Properties predicted by machine learning for real and hypothetical materials.

an ML model of a dielectric-dependent hybrid + spin-orbit coupling run on β-AlIn0.5Ga0.5O3/β-AlGaO3 heterostructure, pseudomorphic on β-Al0.5In0.5GaO3(−201) (remark: this method failed a lab check) finished: hole barrier from the first layer into the second = 0.26 eV